{"formula": "Bi7Ga3", "sg": "P63mc", "xc": "ML-DFT (r2SCAN)", "L*": 87.6}
{"formula": "Ir2WTa3", "sg": "P4/mmm", "xc": "ML-DFT (r2SCAN)", "L*": 80.6}
{"formula": "GaCo3FeLa", "sg": "P6/mmm", "xc": "ML-DFT (r2SCAN)", "L*": 80.0}
{"formula": "Ru4SrAs12 skutterudite", "xc": "ML-DFT (r2SCAN)", "L*": 72.6}
{"formula": "In2Sc5Si", "sg": "Pbam", "xc": "ML-DFT (r2SCAN)", "L*": 75.7}
{"formula": "Zr6Al2Ga9Au", "sg": "P1", "xc": "ML-DFT (r2SCAN)", "L*": 77.2}
{"formula": "GaZr2C", "sg": "R-3m", "xc": "ML-DFT (r2SCAN)", "L*": 76.1}
{"formula": "Al7Zn2Ca3", "sg": "R-3m", "xc": "ML-DFT (r2SCAN)", "L*": 84.2}
{"formula": "ScYRh4Al2", "sg": "P4/mmm", "xc": "ML-DFT (r2SCAN)", "L*": 73.9}
{"formula": "Au4Ni3CuZn4", "sg": "P-3m1", "xc": "ML-DFT (r2SCAN)", "L*": 80.4}
{"formula": "BaCa2BiN", "sg": "P4/mmm", "xc": "ML-r²SCAN+rVV10", "L*": 64.1}
{"formula": "Ni3YN3", "sg": "Pm-3n", "xc": "ML-DFT (r2SCAN)", "L*": 72.2}
{"formula": "AlCu3In2", "sg": "Imm2", "xc": "ML-DFT (r2SCAN)", "L*": 88.2}
{"formula": "Zn5Ni4Sc2", "sg": "Fmmm", "xc": "ML-DFT (r2SCAN)", "L*": 77.6}
{"formula": "Y2IrCo3Zn4", "sg": "P-4m2", "xc": "ML-DFT (r2SCAN)", "L*": 81.1}
{"formula": "Hf4Fe7Sn6", "sg": "Im-3m", "xc": "ML-DFT (r2SCAN)", "L*": 75.8}
{"formula": "Cu5Al2", "sg": "R-3m", "xc": "ML-DFT (r2SCAN)", "L*": 78.6}
{"formula": "ZnAu2MgBa", "sg": "I-4m2", "xc": "ML-DFT (r2SCAN)", "L*": 84.7}
{"formula": "Zn5Sr", "sg": "P4/mmm", "xc": "ML-DFT (r2SCAN)", "L*": 84.1}
{"formula": "W6Rh6C", "sg": "Fd-3m", "xc": "ML-DFT (r2SCAN)", "L*": 84.2}
{"formula": "Ti6Mo6C", "sg": "Fd-3m", "xc": "ML-DFT (r2SCAN)", "L*": 81.0}
{"formula": "AgFe2", "sg": "P-3m1", "xc": "ML-DFT (r2SCAN)", "L*": 80.2}
{"formula": "SrPd4Au8", "sg": "I4/mmm", "xc": "ML-DFT (r2SCAN)", "L*": 77.3}
{"formula": "Sn3Y5", "sg": "P4/ncc", "xc": "ML-DFT (r2SCAN)", "L*": 73.4}
{"formula": "In4Rh4Y3", "sg": "Immm", "xc": "ML-DFT (r2SCAN)", "L*": 80.5}
{"formula": "Pd3NiAl42Sc11Mg7", "sg": "P4/mmm", "xc": "ML-DFT (r2SCAN)", "L*": 83.0}
{"formula": "BiIn2Zn2", "sg": "P4/mbm", "xc": "ML-DFT (r2SCAN)", "L*": 93.9}
{"formula": "La2Ag3SnGa4", "sg": "P-4m2", "xc": "ML-DFT (r2SCAN)", "L*": 79.8}
{"formula": "Rh6GaSb", "sg": "R-3m", "xc": "ML-DFT (r2SCAN)", "L*": 84.8}
{"formula": "AgAu3Zn6", "sg": "P21/m", "xc": "ML-DFT (r2SCAN)", "L*": 87.9}
{"formula": "Ir3LaB", "sg": "Pm-3m", "xc": "ML-DFT (r2SCAN)", "L*": 76.6}
{"formula": "Al2Cu2Ga", "sg": "P4/nmm", "xc": "ML-DFT (r2SCAN)", "L*": 81.7}